ML estimates for possibly hypothetical materials (not calculations).

* Ba$_{16}$O$_{15}$Se (Im$\bar{3}$m): ML-DFT (r2SCAN) electronic permittivity 4.04
* Ni$_{10}$SrP$_6$ (Pnma), (111) slab: ML-DFT (r2SCAN) adsorption energy of S by r2SCAN -1.76 eV
* interface of β-(In$_{0.125}$Ga$_{0.875}$)$_2$O$_3$ with β-AlIn$_{0.5}$Ga$_{0.5}$O$_3$ on a (001) β-Al$_{0.75}$In$_{0.5}$Ga$_{0.75}$O$_3$ substrate: an ML model of a dielectric-dependent hybrid+SOC (remark: this method failed a lab check) hole barrier from the first layer into the second 0.05 eV
* Be4B6O12S (I-43m): ML-DFT (r2SCAN) hole mass 3.9 m_e